Values estimated by a neural network for real and hypothetical materials (not calculations).

We ran ML-DFT (r2SCAN) on WPd72Si23 (P1) and found that its bulk modulus K is 178 GPa.

We ran ML-DFT (r2SCAN) on SrCa2Ga4 (Immm) and found that its bulk modulus K is 42 GPa.

We ran ML-r2SCAN+rVV10 on Y8GeN7 (Fm-3m) and found that its bulk modulus K is 154 GPa.

We ran ML-DFT (r2SCAN) on Zn2Fe2CoSn (I4/mmm) and found that its bulk modulus K is 115 GPa.

We ran ML-DFT (r2SCAN) on Cs4Pt3Mg10 (I4/mmm) and found that its bulk modulus K is 17 GPa.

We ran ML-DFT (r2SCAN) on ScAg3Zn8 (P3m1) and found that its bulk modulus K is 101 GPa.

We ran ML-DFT (r2SCAN) on BaGa2As2 (P21/c) and found that its bulk modulus K is 44 GPa.

We ran ML-DFT (r2SCAN) on Pd8BiH4 (P-1) and found that its bulk modulus K is 142 GPa.

When NaSiBO4 (Pca21) is calculated with ML-DFT (r2SCAN), the bulk modulus K is 97 GPa.

When VRh5Al4 (P4/mmm) is calculated with ML-DFT (r2SCAN), the bulk modulus K is 216 GPa.

When Pu2Rh2In (P4/mbm) is calculated with ML-DFT (r2SCAN), the bulk modulus K is 100 GPa.

When Ba8Rh2Ag (C2/m) is calculated with ML-DFT (r2SCAN), the bulk modulus K is 12 GPa.

When Sc15Hf7Al13C28 (Cmmm) is calculated with ML-DFT (r2SCAN), the bulk modulus K is 169 GPa.

We ran ML-DFT (r2SCAN) on NaSr5GdMg5O12 (P21/m) and found that its bulk modulus K is 110 GPa.

When Na2Ca(O2)2 (I-42d) is calculated with ML-r2SCAN+U, the bulk modulus K is 62 GPa.

When MgSc2Ta2TiN6 (P3m1) is calculated with ML-DFT (r2SCAN), the bulk modulus K is 256 GPa.

When HfScTi2Al6Ni (P3m1) is calculated with ML-DFT (r2SCAN), the bulk modulus K is 120 GPa.

We ran ML-DFT (r2SCAN) on Na3Ag3Te2S (P-1) and found that its bulk modulus K is 34 GPa.

We ran ML-DFT (r2SCAN) on In7AsP6 (R3m) and found that its bulk modulus K is 67 GPa.

When Y3Sc3RhCuAl (P-6) is calculated with ML-DFT (r2SCAN), the bulk modulus K is 70 GPa.

When Ba8NbAl2Ir4Pt2 (P-6m2) is calculated with ML-DFT (r2SCAN), the bulk modulus K is 31 GPa.

When KGdSe2 (R-3m) is calculated with ML-r2SCAN+rVV10, the bulk modulus K is 41 GPa.

We ran ML-DFT (r2SCAN) on MnAu3Sn4 (P-3m1) and found that its bulk modulus K is 81 GPa.

We ran ML-r2SCAN+rVV10 on C15H22O3 (P1) and found that its bulk modulus K is 12 GPa.